Calculated results with some random noise added

Compound & Case & Method & Remark & Pairing energy for $\mathrm{N_{O}}$′ + $\mathrm{Cu_{i}}$′ -> ($\mathrm{N_{O}}$–$\mathrm{Cu_{i}}$)′′ (energy released on pairing) [eV] \\
\hline
monoclinic hafnium oxide & defect pair of interstitial Cu and substitutional N on the O site & approximate HSE06 & the host may rearrange around N_O–Cu_i(-2) & 0.23 \\